Learned estimates of DFT results for possibly hypothetical materials (not calculations):

Calculations on the junction between In0.5Ga0.5As0.5625P0.4375 and In0.0625Al0.3125Ga0.625As on In0.3125Al0.6875As(110) with ML-HSE06+SOC (remark: this method failed a lab check) yield a CBO (In0.0625Al0.3125Ga0.625As relative to In0.5Ga0.5As0.5625P0.4375) of 0.2 eV. With ML-HSE06+SOC, we obtain for the junction between In0.625Al0.0625Ga0.3125P and In0.25Ga0.75As on InP(001) (remark: this method failed a lab check) a CBO (In0.25Ga0.75As relative to In0.625Al0.0625Ga0.3125P) of -0.4 eV. With ML-HSE06+SOC, we obtain for Al0.375Ga0.625As0.6875P0.3125/MgSe on GaP(110) (remark: this method failed a lab check) a CBO (MgSe relative to Al0.375Ga0.625As0.6875P0.3125) of -0.1 eV. With ML-HSE06+SOC, we obtain for the junction between Al0.25Ga0.75As0.4375Sb0.5625 and In0.3125Al0.375Ga0.3125As on InP(001) (remark: this method failed a lab check) a CBO (In0.3125Al0.375Ga0.3125As relative to Al0.25Ga0.75As0.4375Sb0.5625) of -0.3 eV.